Approximate values from a learned model for known or invented materials (not calculations):

formula, symmetry, case, method, remark, result
rhombohedral MnTi3O6, R-3, (0001)-oriented surface, ML-r²SCAN, -, work function 3.3 eV
rhombohedral Sr2CaTi3Co4Ni2, R3m, -, ML-r²SCAN, -, bulk modulus 62 GPa
monoclinic Mg4HfN4, C2/m, -, ML-r²SCAN, -, formation energy -1.1 eV/atom
orthorhombic Hg2ZnTeS2, Cmc21, (010)-oriented surface, ML-r2SCAN+rVV10, -, surface energy 0.3 J/m2
"β-AlInxGa1−xO3 (x = 0.25)/β-(AlxIn1−x)2O3 (x = 0.75) heterostructure, strained to β-In0.25Ga1.75O3 (010)", -, -, an ML model of a dielectric-dependent hybrid with spin–orbit coupling, this method failed a lab check, hole barrier from the first layer into the second 0.2 eV
amorphous Ge18S55Te27, -, -, ML-r²SCAN, a learned potential made the glass, static dielectric constant 11
"MoNi3 on Si(111), with segregated Ir", -, -, ML-r2SCAN with HSE06 band edges, this method failed a lab check, electron barrier 0.7 eV
orthorhombic BaGe2O5, Cmce, nitrogen dopant on an oxygen site, ML-r2SCAN with HSE06 band edges, further charges may be stable, transition level above valence band (0/-1) 1.8 eV